# Predictions of a model fitted to DFT for possibly hypothetical materials

Calculations on Hg2Nd (No. 191) with ML-r2SCAN yield a plasma frequency ω_p of 5.03 eV.

Calculations on Ir3NiW3 (No. 63) with ML-r2SCAN yield a plasma frequency ω_p of 3.75 eV.

Calculations on Ti2RhAu2 (Cmmm) with ML-r2SCAN yield a plasma frequency ω_p of 3.86 eV.

With ML-r2SCAN, we obtain for Sc5Pt4In (P4/mmm) a plasma frequency ω_p of 5.47 eV.

With ML-r2SCAN, we obtain for AgLaMgSn2 (No. 119) a plasma frequency ω_p of 3.38 eV.

With ML-r2SCAN, we obtain for Mg3Sc2Se2Zn3Zr30 (No. 25) a plasma frequency ω_p of 2.00 eV.

Calculations on In3Pd16PtAu4 (P-43m) with ML-r2SCAN yield a plasma frequency ω_p of 3.72 eV.

Calculations on Mg3InGa3 (C2/m) with ML-r2SCAN yield a plasma frequency ω_p of 5.23 eV.

With ML-r2SCAN, we obtain for FeGeMo4O8 (No. 15) a plasma frequency ω_p of 1.39 eV.

Calculations on Bi2P2Tb5 (No. 6) with ML-r2SCAN yield a plasma frequency ω_p of 1.93 eV.

With ML-r2SCAN, we obtain for Al3Ge (No. 221) a plasma frequency ω_p of 9.91 eV.

Calculations on Rh2Au8Ga (C2/m) with ML-r2SCAN yield a plasma frequency ω_p of 4.45 eV.

Calculations on Li2Pd2Y (No. 123) with ML-r2SCAN yield a plasma frequency ω_p of 4.94 eV.

With ML-r2SCAN, we obtain for ErLiSn (No. 186) a plasma frequency ω_p of 1.92 eV.

With ML-r2SCAN, we obtain for Ti4CuSnN2 (P-6m2) a plasma frequency ω_p of 3.17 eV.

With ML-r2SCAN, we obtain for Cu2Ga5Sc4 (No. 10) a plasma frequency ω_p of 4.16 eV.